These calculated values have been blurred a little, so none is exact.

The short answer is that the approximate r²SCAN+rVV10 with HSE06 band edges conduction band discontinuity ΔE$_c$ (positive if higher in GaP) for F-43m GaP(110) on Ia-3 Gd2O3(110) (remark: 4f levels left out) is -0.25 eV.
Within the approximate r²SCAN+rVV10 with HSE06 band edges approximation, the conduction band discontinuity ΔE$_c$ (positive if higher in CuInS$_2$) for cubic C(111) covered by tetragonal CuInS$_2$(101) takes the value about -3.20 eV.
For monoclinic AlGa$_3$N$_4$(010) [wurtzite (11-20)] covered by orthorhombic AlGaN$_2$(100) [wurtzite (11-20)], the conduction band discontinuity ΔE$_c$ (positive if higher in AlGaN$_2$) expected from approximate r²SCAN+rVV10 with HSE06 band edges is -0.08 eV.
With the approximate r²SCAN+rVV10 with HSE06 band edges functional, the conduction band discontinuity ΔE$_c$ (positive if higher in LaGaO$_3$) for hexagonal MoSe$_2$(0001) covered by orthorhombic LaGaO$_3$(110) works out to about 2.0 eV.
The short answer is that the approximate r²SCAN+rVV10 with HSE06 band edges conduction band discontinuity ΔE$_c$ (positive if higher in As$_2$Te$_3$) for orthorhombic CaH$_2$(001) covered by monoclinic As$_2$Te$_3$(001) is about -2.4 eV.
The approximate r²SCAN+rVV10 with HSE06 band edges conduction band discontinuity ΔE$_c$ (positive if higher in ZnTe) for monoclinic TiS$_3$(001) covered by zinc-blende ZnTe(110) is about 1.6 eV.
Next is monoclinic Te$_2$O$_5$(001) covered by cubic InP(110), where approximate r²SCAN+rVV10 with HSE06 band edges puts the conduction band discontinuity ΔE$_c$ (positive if higher in InP) at about -0.01 eV.
For c-BN(110) covered by rhombohedral YOF(0001), the conduction band discontinuity ΔE$_c$ (positive if higher in YOF) at the approximate r²SCAN+rVV10 with HSE06 band edges level of theory is 1.10 eV.
Method: approximate r²SCAN+rVV10 with HSE06 band edges; property: conduction band discontinuity ΔE$_c$ (positive if higher in HfS$_2$); structure: cubic CuCl(111)A covered by trigonal HfS$_2$(0001); value: about -1.16 eV.
In the case of orthorhombic ScAlO$_3$(100) covered by cubic GaAs(110), the conduction band discontinuity ΔE$_c$ (positive if higher in GaAs) from approximate r²SCAN+rVV10 with HSE06 band edges is -1.95 eV.
In approximate r²SCAN+rVV10 with HSE06 band edges, the conduction band discontinuity ΔE$_c$ (positive if higher in AlGa$_3$N$_4$) associated with rhombohedral Bi$_2$GeTe$_4$(0001) covered by monoclinic AlGa$_3$N$_4$(010) [wurtzite (11-20)] is about 2.57 eV.
If approximate r²SCAN+rVV10 with HSE06 band edges is used for Pnma Cd2GeAs4(001) on P-3m1 Er2O2Se(01-11) (remark: 4f levels left out), the resulting conduction band discontinuity ΔE$_c$ (positive if higher in Cd$_2$GeAs$_4$) is -1.11 eV.
The conduction band discontinuity ΔE$_c$ (positive if higher in Ba$_3$W$_2$O$_9$) for monoclinic Al$_2$Ge$_2$O$_7$(100) covered by rhombohedral Ba$_3$W$_2$O$_9$(01$\bar{1}$2), according to approximate r²SCAN+rVV10 with HSE06 band edges, is -0.6 eV.
The approximate r²SCAN+rVV10 with HSE06 band edges conduction band discontinuity ΔE$_c$ (positive if higher in MgO) for tetragonal AlInP$_2$(100) [zincblende (110)] covered by rock-salt MgO(100) is 1.7 eV.
Using approximate r²SCAN+rVV10 with HSE06 band edges, we find that the conduction band discontinuity ΔE$_c$ (positive if higher in Si$_2$CN$_4$) for Aea2 Si2CN4(100) on P-3m1 SrMg2Bi2(0001) is about 2.2 eV.
For perovskite GdScO$_3$(100) covered by orthorhombic NdGaO$_3$(100) (remark: 4f levels left out), the conduction band discontinuity ΔE$_c$ (positive if higher in NdGaO$_3$) expected from approximate r²SCAN+rVV10 with HSE06 band edges is -0.88 eV.
The table lists the approximate r²SCAN+rVV10 with HSE06 band edges conduction band discontinuity ΔE$_c$ (positive if higher in PbZrO$_3$) for rhombohedral LaCuO$_2$(01$\bar{1}$2) covered by orthorhombic PbZrO$_3$(001) as -0.1 eV.
